# Surrogate-model predictions

At the ML-hybrid DFT (HSE06) level, the (010) surface of Na2MgZnP2 [Pna21] (from the bulk band edges) shows a valence band maximum below the vacuum level of 3.11 eV.
According to ML-r²SCAN+rVV10, Rb₆CoS₄ [P6₃mc] has a hole mass of 19.4 m_e.
According to ML-hybrid DFT (HSE06), the (0001) facet of SrTiFe₁₂Hg₂O₂₃ [P3m1] (from the bulk band edges) has a valence band maximum below the vacuum level of 6.19 eV.
According to an ML model of a learned potential, amorphous Te92Mg8 oxynitride with 35% N has a dens. of 4.67 g cm⁻³.
At the ML model of a dielectric-dependent hybrid with spin–orbit coupling level, the BaₓSr₁₋ₓHfO₃ (x = 0.5)/LaAlₓY₁₋ₓO₃ (x = 0.5) heterojunction on CaTiO₃(001) (remark: this method failed a lab check) shows a band offset VBM(first layer) − VBM(second layer) of -0.31 eV.
According to ML-DFT (r2SCAN), the (0001) facet of Hf₃MnN₄ [P6₃/mmc] has a surface formation energy of 1.66 J/m².
According to ML-HSE06 with spin–orbit coupling, the Zn₀.₅Mg₀.₅S₀.₅Se₀.₅/Al₀.₆₈₇₅Ga₀.₃₁₂₅As₀.₉₃₇₅P₀.₀₆₂₅ heterojunction on GaAs(001) (remark: this method failed a lab check) has a band offset VBM(first layer) − VBM(second layer) of -1.35 eV.
At the ML-hybrid DFT (HSE06) level, Pu₈Sb₃AsN₄O₄ [Cmcm] shows an estimated bandgap of 0.00 eV.
According to ML-DFT (r2SCAN), CeIrZn [P4/nmm] has an estimated bandgap of 0.00 eV.
According to ML-DFT (r2SCAN), NaLi3Be2F8 [Pmma] (remark: without LO-TO splitting) has a highest optical phonon frequency at Γ of 934 cm^-1.
According to an ML model of a dielectric-dependent hybrid with spin–orbit coupling, the β-(AlₓGa₁₋ₓ)₂O₃ (x = 0.25)/β-Al₁.₂₅In₀.₂₅Ga₀.₅O₃ heterojunction on β-Al₀.₂₅In₀.₂₅Ga₁.₅O₃(010) (remark: this method failed a lab check) has a band offset CBM(second layer) − CBM(first layer) of 0.28 eV.
At the ML-DFT (PBEsol) level, ErV [Pm3̄m] shows a shear modulus G of 27.9 GPa.
According to ML-r²SCAN+rVV10, Fddd TiSi2(111) on Fm-3m ThP(100) (remark: this method failed a lab check) has an ideal work of separation (W_sep) of 1.55 J/m².
According to ML-HSE06 with spin–orbit coupling, the Si₀.₄₆₈₇₅Ge₀.₅Sn₀.₀₃₁₂₅/Si₁₋ₓGeₓ (x = 0.28125) heterojunction on Si₀.₅Ge₀.₅(001) (remark: this method failed a lab check) has a band offset VBM(first layer) − VBM(second layer) of 0.23 eV.
According to ML-hybrid DFT (HSE06), amorphous As14Se68S18 (remark: a learned potential made the glass) has an estimated band gap excluding tail states of 2.29 eV.
According to ML-DFT (r2SCAN), the (311) facet of RbLa₂CuSe₄ [Cmcm] has a valence band maximum below the vacuum level of 4.32 eV.